Machine-learning estimates, not calculations

ML-DFT-HSE06 predicts that Be_i–Li_i in bixbyite In2O3 has a binding energy (positive if they attract) (between neutral defects) of -0.56 eV.